## K$_{3}$NO$_{4}$(001) surface [Pnma], from the bulk band edges
ML-r2SCAN results
ionisation energy: 3.6 eV